{"formula": "NbMn2Ag9", "sg": "P4/mmm, no. 123", "xc": "ML-DFT-r2SCAN", "r.m.s. Fermi speed [×10⁵ m/s]": 5.03}
{"formula": "Sr4Y6Ir13RhAu", "sg": "P-3m1", "xc": "ML-DFT-r2SCAN", "r.m.s. Fermi speed [×10⁵ m/s]": 3.18}
{"formula": "Au8In2Ge", "sg": "Immm, no. 71", "xc": "ML-DFT-r2SCAN", "r.m.s. Fermi speed [×10⁵ m/s]": 9.6}
{"formula": "Sc5SnBi2P3", "sg": "Ama2", "xc": "ML-DFT-r2SCAN", "r.m.s. Fermi speed [×10⁵ m/s]": 4.68}
{"formula": "BaNi3GeB", "sg": "P-3, no. 147", "xc": "ML-DFT-r2SCAN", "r.m.s. Fermi speed [×10⁵ m/s]": 3.49}
{"formula": "Ti8Nb7Ag7Mo7Pd5Au4", "sg": "P4mm, no. 99", "xc": "ML-DFT-r2SCAN", "r.m.s. Fermi speed [×10⁵ m/s]": 3.56}
{"formula": "DyRh3Al2", "sg": "P6/mmm, no. 191", "xc": "ML-DFT-r2SCAN", "r.m.s. Fermi speed [×10⁵ m/s]": 6.14}
{"formula": "Ca2Hf4Si3Ni", "sg": "Pmmm, no. 47", "xc": "ML-DFT-r2SCAN", "r.m.s. Fermi speed [×10⁵ m/s]": 2.98}
{"formula": "YSi2MgPd4", "sg": "P42/mcm", "xc": "ML-DFT-r2SCAN", "r.m.s. Fermi speed [×10⁵ m/s]": 5.88}
{"formula": "Cu3GeCr8S16", "sg": "R3m, no. 160", "xc": "ML-DFT-r2SCAN", "r.m.s. Fermi speed [×10⁵ m/s]": 1.70}
{"formula": "Ta21Nb14Mo5Se16N24", "sg": "P-6m2", "xc": "ML-DFT-r2SCAN", "r.m.s. Fermi speed [×10⁵ m/s]": 3.43}
{"formula": "Sr2YRh4Sn3", "sg": "P-4m2, no. 115", "xc": "ML-DFT-r2SCAN", "r.m.s. Fermi speed [×10⁵ m/s]": 3.95}
{"formula": "Sr2V3Si5", "sg": "Ibam, no. 72", "xc": "ML-DFT-r2SCAN", "r.m.s. Fermi speed [×10⁵ m/s]": 1.97}
{"formula": "Ag4Au7Ge", "sg": "P-1, no. 2", "xc": "ML-DFT-r2SCAN", "r.m.s. Fermi speed [×10⁵ m/s]": 9.0}
{"formula": "NbZn3Ga3", "sg": "R-3m, no. 166", "xc": "ML-DFT-r2SCAN", "r.m.s. Fermi speed [×10⁵ m/s]": 9.0}
{"formula": "Hf10Ga3Te6Ir4", "sg": "Pmna, no. 53", "xc": "ML-DFT-r2SCAN", "r.m.s. Fermi speed [×10⁵ m/s]": 2.68}